an ML model of the study of a defect (r2SCAN+rVV10, against HSE06's band edges) gives interstitial hydrogen (H(i)) in BiSbTe3 (R3m) (remark: further charges may be stable) a defect's formation energy in mid-gap, under the growth that favours it of 1.6 eV.
ML-r2SCAN+rVV10 with HSE06 band edges gives iron substituting for aluminum (FeAl) in ordered AgAlTe0.5Se1.5 (C2) (growth conditions most conducive to defect formation) (remark: further charges may be stable) a formation energy with Fermi level in mid gap of 0.4 eV.
ML-r2SCAN with HSE06 band edges gives Si on V's site in BiVO4 (Pbcn) (in the growth that favours it most) (remark: further charges may be stable) a formation energy with Fermi level in mid gap of 0.5 eV.
ML-r2SCAN with HSE06 band edges predicts that S on F's site in ZrF4 (P21/c) (in the growth that favours it most) (remark: further charges may be stable) has a formation energy with Fermi level in mid gap of 2.3 eV.
ML-r2SCAN+rVV10 with HSE06 band edges predicts that chlorine substituting for selenium (ClSe) in ordered AgGa0.5Al0.5Se2 (I-4) (growth conditions most conducive to defect formation) (remark: further charges may be stable) has a formation energy with Fermi level in mid gap of 1.0 eV.
ML-r2SCAN with HSE06 band edges gives potassium substituting for barium (KBa) in BaO11Ti5 (P2_1/c) (growth conditions most conducive to defect formation) (remark: further charges may be stable) a formation energy with Fermi level in mid gap of 0.4 eV.
ML-r2SCAN with HSE06 band edges gives sulfur substituting for phosphorus (SP) in Ag3Ge3P6Sn2 (I-43m) (growth conditions most conducive to defect formation) (remark: further charges may be stable) a formation energy with Fermi level in mid gap of 1.3 eV.
ML-r2SCAN with HSE06 band edges gives interstitial niobium (Nb(i)) in layered perovskite Nb2O7Sr2 (Cmc2_1) (growth conditions most conducive to defect formation) (remark: further charges may be stable) a formation energy with Fermi level in mid gap of -2.7 eV.
an ML model of the study of a defect (r2SCAN, against HSE06's band edges) predicts that N on O's site in Ag2Ta4O11 (R-3c) (remark: further charges may be stable) has a defect's formation energy in mid-gap, under the growth that favours it of 3.7 eV.
ML-r2SCAN with HSE06 band edges gives Al on Y's site in YN (Fm-3m) (in the growth that favours it most) (remark: further charges may be stable) a formation energy with Fermi level in mid gap of 2.2 eV.
an ML model of the study of a defect (r2SCAN, against HSE06's band edges) gives nitrogen substituting for oxygen (NO) in Na2O5Se2 (P2_1/m) (remark: further charges may be stable) a defect's formation energy in mid-gap, under the growth that favours it of 3.6 eV.
an ML model of the study of a defect (r2SCAN+rVV10, against HSE06's band edges) gives interstitial cobalt (Co(i)) in AgAlMg2Te4 (I-42m) (remark: further charges may be stable) a defect's formation energy in mid-gap, under the growth that favours it of 2.1 eV.
ML-r2SCAN with HSE06 band edges gives lanthanum substituting for barium (LaBa) in Ba2GaInO5 (Imma) (growth conditions most conducive to defect formation) (remark: further charges may be stable) a formation energy with Fermi level in mid gap of -0.5 eV.
ML-r2SCAN with HSE06 band edges predicts that a zinc monovacancy (VZn) in Mg5O6Zn (C2/m) (growth conditions most conducive to defect formation) (remark: further charges may be stable) has a formation energy with Fermi level in mid gap of 0.5 eV.
an ML model of the study of a defect (r2SCAN, against HSE06's band edges) gives interstitial carbon (C(i)) in K2Sr8Te9 (R-3m) (remark: further charges may be stable) a defect's formation energy in mid-gap, under the growth that favours it of 4.6 eV.
ML-r2SCAN with HSE06 band edges gives antisite copper on the indium sublattice (CuIn) in CuHg2InTe4 (Pmn2_1) (growth conditions most conducive to defect formation) (remark: further charges may be stable) a formation energy with Fermi level in mid gap of 0.6 eV.
ML-r2SCAN+rVV10 with HSE06 band edges predicts that selenium substituting for arsenic (SeAs) in leiteite (As2O4Zn) (growth conditions most conducive to defect formation) (remark: further charges may be stable) has a formation energy with Fermi level in mid gap of 1.8 eV.
ML-r2SCAN with HSE06 band edges predicts that oxygen substituting for selenium (OSe) in IrSbSe (P2_13) (growth conditions most conducive to defect formation) (remark: further charges may be stable) has a formation energy with Fermi level in mid gap of 1.5 eV.
ML-r2SCAN with HSE06 band edges gives interstitial lutetium (Lu(i)) in Lu2Te3 (Ia-3) (growth conditions most conducive to defect formation) (remark: further charges may be stable) a formation energy with Fermi level in mid gap of 0.1 eV.
ML-r2SCAN+rVV10 with HSE06 band edges gives fluorine substituting for selenium (FSe) in GeSe2 (P2_1/c) (growth conditions most conducive to defect formation) (remark: further charges may be stable) a formation energy with Fermi level in mid gap of 1.2 eV.
an ML model of the study of a defect (r2SCAN, against HSE06's band edges, with one trapped carrier's self-interaction removed) predicts that titanium substituting for tantalum (TiTa) in ordered LiTa0.5Nb0.5O3 (R3) (remark: further charges may be stable) has a defect's formation energy in mid-gap, under the growth that favours it of 0.4 eV.
an ML model of the study of a defect (r2SCAN, against HSE06's band edges) predicts that niobium substituting for tungsten (NbW) in O3W (Pnma) (remark: further charges may be stable) has a defect's formation energy in mid-gap, under the growth that favours it of 1.4 eV.
ML-r2SCAN with HSE06 band edges predicts that K on Ba's site in BaSnP2 (C2/c) (in the growth that favours it most) (remark: further charges may be stable) has a formation energy with Fermi level in mid gap of 0.4 eV.
ML-r2SCAN with HSE06 band edges predicts that interstitial oxygen (O(i)) in B2O4Sr (P2_1/c) (growth conditions most conducive to defect formation) (remark: further charges may be stable) has a formation energy with Fermi level in mid gap of 2.5 eV.
ML-r2SCAN with HSE06 band edges gives antisite silicon on the magnesium sublattice (SiMg) in BaMg3O12Si4 (C2) (growth conditions most conducive to defect formation) (remark: further charges may be stable) a formation energy with Fermi level in mid gap of 0.8 eV.
ML-r2SCAN with HSE06 band edges gives interstitial cobalt (Co(i)) in O2Zr (Pbca) (growth conditions most conducive to defect formation) (remark: further charges may be stable) a formation energy with Fermi level in mid gap of 2.3 eV.
ML-r2SCAN with HSE06 band edges predicts that interstitial oxygen (O(i)) in Ca3MoO17Ra9Zn2 (P-1) (growth conditions most conducive to defect formation) (remark: further charges may be stable) has a formation energy with Fermi level in mid gap of 1.0 eV.
ML-r2SCAN+rVV10 with HSE06 band edges gives fluorine substituting for selenium (FSe) in ordered MgSe0.75S0.25 (Pmn2_1) (growth conditions most conducive to defect formation) (remark: further charges may be stable) a formation energy with Fermi level in mid gap of 0.9 eV.
ML-r2SCAN with HSE06 band edges gives magnesium substituting for aluminum (MgAl) in ordered In0.5Al0.5P (I-42d) (growth conditions most conducive to defect formation) (remark: further charges may be stable) a formation energy with Fermi level in mid gap of 0.4 eV.
ML-r2SCAN+rVV10 with HSE06 band edges predicts that chlorine substituting for oxygen (ClO) in Cs3Ni3O4S3Ta (P6_3/mmc) (growth conditions most conducive to defect formation) (remark: further charges may be stable) has a formation energy with Fermi level in mid gap of 2.3 eV.
an ML model of the study of a defect (r2SCAN+rVV10, against HSE06's band edges) gives fluorine substituting for tellurium (FTe) in ordered Ga0.5Al0.5Te (Cm) (remark: further charges may be stable) a defect's formation energy in mid-gap, under the growth that favours it of 1.8 eV.
ML-r2SCAN with HSE06 band edges gives N on S's site in KLiS4 (C2/c) (in the growth that favours it most) (remark: further charges may be stable) a formation energy with Fermi level in mid gap of 3.0 eV.